Estimates from a network trained on simulations for real and hypothetical materials (not calculations)

amorphous boron tantalum aluminum oxide (B0.39Ta0.33Al0.28O1.83) | ML-r2SCAN+rVV10 (remark: a learned potential made the glass) | density (d): 4.6 g/cm^3
Na4Cd3HgBr4Cl8 (P4/mmm) | ML-HSE06 | estimated energy gap: 2.4 eV
NiO3SrZn (Pmc2_1) | ML-r2SCAN+U and HSE06 | low-frequency dielectric constant: 11
junction between InAs0.9375Sb0.0625 and In0.75Ga0.25As (substrate: InP(001)) | ML-HSE06 with spin–orbit coupling (remark: this method failed a lab check) | valence band offset of the first layer with respect to the second layer: 0.2 eV
BCsO8P2Zn (P-1), V_Cs migration, ion charge: 2, path: the easiest | ML-HSE06 on a learned potential's paths | activation barrier for hopping: 0.8 eV
BrLuO (R-3m), (0001) slab | ML-r²SCAN | IP: 7.3 eV
amorphous Fe-H-W (39 at.% H and 5 at.% W, balance Fe) | ML-r²SCAN (remark: a learned potential made the glass; the modulus is about 15% above a fully relaxed glass's) | Young's modulus (Y): 138 GPa
ThGe (100) (Fm-3m)/PtCoO2 (01-12) (R-3m) | ML-r2SCAN+rVV10 (remark: this method failed a lab check) | separation work: 2.3 J m-2